## KCuO2 [Cmcm]
ML-r²SCAN+U results
average volume per atom: 17.2 Å3/atom

## NaSc5Ta4O18 [Cm]
ML-r2SCAN results
average volume per atom: 12.1 Å3/atom

## Pt4CuZnAl2 [P4/mmm]
ML-r2SCAN results
average volume per atom: 13.9 Å3/atom

## Sc4Se5S [F222]
ML-r²SCAN+rVV10 results
average volume per atom: 23.1 Å3/atom